According to ML-r2SCAN with HSE06 band edges, the GaAs(110)/Er<sub>5</sub>Si<sub>3</sub> interface (remark: this method failed a lab check; 4f levels left out) has a Schottky barrier to the conduction band of 0.5 eV. According to ML-r2SCAN with HSE06 band edges, the diamond(001)/PtSb interface (remark: this method failed a lab check) has a Schottky barrier to the conduction band of 4.5 eV. At the ML-HSE06 + SOC level, the junction between CdSe<sub>1−x</sub>Te<sub>x</sub> (x = 0.625) and Hg<sub>0.625</sub>Cd<sub>0.375</sub>S<sub>0.125</sub>Te<sub>0.875</sub>, (001) orientation, at the in-plane lattice constant of MgTe (remark: this method failed a lab check) shows a valence-band offset (CdSe<sub>0.375</sub>Te<sub>0.625</sub> minus Hg<sub>0.625</sub>Cd<sub>0.375</sub>S<sub>0.125</sub>Te<sub>0.875</sub>) of -0.4 eV. According to an ML model of the study of adsorption in HSE06 (starting from r2SCAN's structures), a (110)-oriented surface of AgTi<sub>4</sub>S<sub>8</sub> (F-43m) has an energy of sulfur adsorption with the Heyd–Scuseria–Ernzerhof (HSE06) functional of 0.1 eV. At the ML-r2SCAN+rVV10 level, amorphous Ta66Si28As6 oxide (remark: a learned potential made the glass) shows a Young's modulus E of 79 GPa. According to ML-DD-RSH-CAM, a substitutional lithium impurity at the beryllium site in BeAl<sub>2</sub>O<sub>4</sub> (Cmcm) (remark: further charges may be stable) has a (-1/0) defect level above the top of the valence band of 2.3 eV. At the ML-r2SCAN+rVV10 level, C<sub>10</sub>H<sub>12</sub>CdN<sub>10</sub>O<sub>4</sub>S<sub>2</sub> (P2<sub>1</sub>/c) shows an effective mass of electrons of 8 m₀. According to ML-HSE06, Sr3WO6 (C2/c) has an estimated band gap of 4.5 eV. According to ML-r2SCAN, the (112) surface of ZnPdO2 (P-4m2) has an E<sub>vac</sub> − E<sub>F</sub> of 5.3 eV. According to ML-r2SCAN, a (10-12)-oriented surface of ZrHg<sub>3</sub> (P6<sub>3</sub>/mmc) has an E<sub>vac</sub> − E<sub>F</sub> of 4.2 eV. At the ML-r2SCAN with HSE06 band edges level, Mg on Hg's site in Ag2HgSnSe3S (Cm) (remark: further charges may be stable) shows a (0/+1) defect level above the top of the valence band of 0.0 eV. At the ML model of a dielectric-dependent hybrid + SOC level, the junction between K<sub>x</sub>Ag<sub>1−x</sub>TaO<sub>3</sub> (x = 0.5) and LaAl<sub>x</sub>Sc<sub>1−x</sub>O<sub>3</sub> (x = 0.25), (001) orientation, at the in-plane lattice constant of LaAl<sub>0.5</sub>Ga<sub>0.5</sub>O<sub>3</sub> (remark: this method failed a lab check) shows a conduction-band offset (LaAl<sub>0.25</sub>Sc<sub>0.75</sub>O<sub>3</sub> minus K<sub>0.5</sub>Ag<sub>0.5</sub>TaO<sub>3</sub>) of 2.6 eV.